Approximate values from a learned model for materials that may not exist

Q: What does ML-r2SCAN meta-GGA give for the (40-3) surface of YZn8In7Al8O32 (C2/m)?
A: The ionization potential is 6.22 eV.

Q: What does ML-r2SCAN+rVV10 give for a Cu3NbSe2Te2(110) slab (Cmm2)?
A: The ionization potential is 4.61 eV.

Task: estimate the ML-r2SCAN+rVV10 result for a C6H14CuN2O6(102) slab (P21).
Answer: ionization potential 5.46 eV

Q: What does ML-r2SCAN meta-GGA give for the (10-17) facet of lutetium copper oxide (LuCuO2) (R-3m)?
A: The ionization potential is 4.61 eV.

Task: estimate the ML-r2SCAN+rVV10 result for the (0001) facet of gadolinium cobalt hydride (GdCoH6) (R-3m).
Answer: ionization potential 5.58 eV

Q: What does ML-r2SCAN meta-GGA give for the (130) facet of potassium mercury scandium telluride (KHgScTe3) (Cmcm)?
A: The ionization potential is 4.75 eV.

Q: What does ML-r2SCAN meta-GGA give for the (0001) facet of lithium gallium bismuth oxide (Li2Ga2Bi2O7) (P-3m1)?
A: The ionization potential is 5.37 eV.

Task: estimate the ML-r2SCAN+rVV10 result for the (31-1) facet of lithium tin sulfide (Li2Sn2S3) (C2/m).
Answer: ionization potential 4.50 eV

Task: estimate the ML-r2SCAN+rVV10 result for the (010) facet of strontium niobium vanadium oxide (SrNbVO6) (Pnc2).
Answer: ionization potential 7.12 eV

Q: What does ML-DFT (PBEsol) give for the (001) surface of CdTi2O5 (Pmmn)?
A: The ionization potential is 6.58 eV.

Q: What does ML-r2SCAN meta-GGA give for a BeGa2InN5Si(101) slab (P21)?
A: The ionization potential is 5.58 eV.

Q: What does ML-r2SCAN+rVV10 give for a BiCu2O2S2Y(001) slab (P4mm)?
A: The ionization potential is 4.87 eV.

Task: estimate the ML-r2SCAN+rVV10 result for a F4GeSn(210) slab (P42/nmc).
Answer: ionization potential 6.39 eV

Task: estimate the ML-r2SCAN meta-GGA result for a B6BaGe2(11-20) slab (R3m).
Answer: ionization potential 4.15 eV

Q: What does ML-r2SCAN meta-GGA give for the (100) surface of Ga15AlN16 (Im-3m)?
A: The ionization potential is 4.72 eV.

Q: What does ML-r2SCAN+rVV10 give for a ClNNi2(0001) slab (R-3m)?
A: The ionization potential is 5.91 eV.